These calculated values have been blurred a little, so none is exact

Task: estimate the approximate HSE06 result for a complex of substitutional C on the Si sublattice and Ga in place of one Si atom in 4H-SiC in P63mc.
Answer: stabilization energy of the pair in C_Si(0) + Ga_Si(-1) → C_Si–Ga_Si(-1) 0.03 eV

Q: What does approximate HSE06 give for one Ta atom in place of a host Hf atom as a nearest neighbour of In substituting for Hf in monoclinic HfO2 in P21/c?
A: The transition level above valence band (+1/0) is 0.02 eV.

Q: What does approximate HSE06 give for Li at a Ga site paired with Zn in place of one Ga atom in α-GaN (remark: the host may rearrange around Li_Ga–Zn_Ga(0))?
A: The binding energy associated with Li_Ga(0) + Zn_Ga(0) → Li_Ga–Zn_Ga(0) is 1.04 eV.

Task: estimate the approximate HSE06 result for the C_Al substitutional defect and a single Al vacancy side by side in α-Al2O3 (remark: v_Al(+3) can rearrange into a lower defect; the host may rearrange around v_Al(+3); v_Al can rearrange into a lower defect).
Answer: binding energy evaluated at the valence band's top 0.01 eV

Task: estimate the approximate HSE06 result for La substituting for Hf immediately neighbouring the Mg-on-Hf substitution in HfZrO4 in Pc (an ordered alloy) (remark: the host may rearrange around La_Hf–Mg_Hf(+1)).
Answer: +1/0 ionization level above the VBM 0.75 eV